Predictions of a model fitted to DFT for possibly hypothetical materials

Calculations on monoclinic magnesium palladium arsenide (MgPd₃As) (space group C2/m) with ML-DFT-r2SCAN yield a shear modulus of 31.9 GPa.

With ML-DFT-r2SCAN, we obtain for a single Zr ↔ Ir site swap in trigonal intermetallic IrZr₄ (space group P3₁21) (charge: 0) an energy to exchange two nearby atoms of 1.96 eV.

With ML-DFT-r2SCAN, we obtain for largely disordered Al3Pt on amorphous ZrO2 (remark: a learned potential made the glass) a unrelaxed work of separation of 2.54 J/m².

With ML-r2SCAN+rVV10, we obtain for amorphous 74.1ZnO·13.8SnO₂·5.8B₂O₃·6.3SiO₂ (remark: a learned potential made the glass) a density of 5.24 g/cm³.

With ML-DFT-r2SCAN, we obtain for a single In ↔ S site swap in trigonal InGeS (space group P3̄m1) (charge: 0) an energy to exchange two nearby atoms of 3.20 eV.

With an ML model of a dielectric-dependent hybrid + SOC, we obtain for the junction between Ba₀.₅Sr₀.₅TiO₃ and Sr₀.₅Ca₀.₅ZrO₃ grown on Ba₀.₅Ca₀.₅Hf₀.₅Ti₀.₅O₃(001) (remark: this method failed a lab check) a hole barrier from the first layer into the second of 0.88 eV.

Calculations on monoclinic TaSbSe₅ (space group C2/c) with ML-DFT-r2SCAN yield a shear modulus of 12.1 GPa.

With ML-DFT-r2SCAN, we obtain for amorphous Ge₀.₉₄Ta₀.₀₆O₁.₃₂₉N₀.₄₆₇ (remark: a learned potential made the glass) an estimated gap with tail states of 2.56 eV.

With ML-r2SCAN+rVV10 with HSE06 band edges, we obtain for a H interstitial defect (Hᵢ) in triclinic ordered GeSe₀.₇₅S₀.₂₅ (space group P1̄) (Δμ at the growth limit of lowest defect ΔHf) (remark: further charges may be stable) a formation energy with Fermi level in mid gap of 1.57 eV.

Calculations on amorphous Ge₂₆As₂₈Se₂₃S₂₃ with ML-r2SCAN+D3 (remark: a learned potential made the glass) yield a formation energy of -0.09 eV/atom.

With ML-DFT-r2SCAN, we obtain for K2Nb3O5Cl7 (space group C2/c) a hole mass of 5.5 m_e.

With ML-DFT-r2SCAN, we obtain for orthorhombic lithium aluminum hafnium selenide (LiAlHfSe₄) (space group Imma) a hole mass of 0.70 m_e.

With ML-r2SCAN+rVV10 with HSE06 band edges, we obtain for monolayer BiOCl on ZrSiTe (remark: this method failed a lab check) an electron barrier of 0.21 eV.

With ML-DFT-r2SCAN, we obtain for K3Ag5Bi2Se8 (space group P-1) an energy of formation of -0.54 eV per atom.

Calculations on trigonal cesium gadolinium yttrium sulfide (Cs₂GdYS₄) (space group P3̄m1) with ML-r2SCAN+rVV10 yield a hole mass of 1.34 m_e.

With ML-DFT-r2SCAN, we obtain for cubic CaGeF₆ (space group Fm3̄m) a mean electron mass of 0.69 electron masses.